Machine-learning estimates for materials that may not exist (not simulated directly)

[ML-r²SCAN] Zn4P6N12Se [I-43m, #217]: polaronic binding energy of a conduction electron = 104 meV
[ML-r2SCAN+rVV10 and r2SCAN] K2(OH)Br [P21/m, #11]: polaronic binding energy of a conduction electron = 105 meV
[ML-r²SCAN] CaZnO2 [P4/mmm, #123]: polaronic binding energy of a conduction electron = 105 meV
[ML-r²SCAN] Sr6GeO8 [Fm-3m]: polaronic binding energy of a conduction electron = 130 meV
[ML-r²SCAN] Ca2PrSbO6 [P21/c, #14]: polaronic binding energy of a conduction electron = 163 meV
[ML-r²SCAN] Ca4ZrN4 [P-1, #2]: polaronic binding energy of a conduction electron = 71 meV
[ML-r²SCAN] weberite-type Y3TaO7 [C2221, #20]: polaronic binding energy of a conduction electron = 252 meV
[ML-r2SCAN+rVV10 and r2SCAN] RhBr3 [C2/m]: polaronic binding energy of a conduction electron = 6 meV
[ML-r2SCAN+rVV10 and r2SCAN] BiLaS3 [P21/m]: polaronic binding energy of a conduction electron = 41 meV
[ML-r²SCAN] boron antimonide [F-43m, #216]: polaronic binding energy of a conduction electron = 0 meV
[ML-r²SCAN] Sc2Hf2O5Se2 [I4/mmm]: polaronic binding energy of a conduction electron = 127 meV
[ML-r²SCAN] La2YScO6 [R3, #146]: polaronic binding energy of a conduction electron = 261 meV
[ML-r2SCAN+rVV10 and r2SCAN] FrLaMnSe3 [Cmcm]: polaronic binding energy of a conduction electron = 58 meV
[ML-r²SCAN] NaAgBiO3 [Pnn2, #34]: polaronic binding energy of a conduction electron = 111 meV
[ML-r2SCAN+rVV10 and r2SCAN] B2H12C13N2O [P-1, #2]: polaronic binding energy of a conduction electron = 69 meV
[ML-r²SCAN] ZrTi2O6 [C2/m, #12]: polaronic binding energy of a conduction electron = 298 meV